fcc Al(111)/cubic BaSnO3(100) interface / ML-r2SCAN+rVV10 / interface dipole Δ 0.51 eV
cubic ZnSe(110)/cubic Y3Al5O12(110) interface / ML-r2SCAN+rVV10 / interface dipole Δ 1.99 eV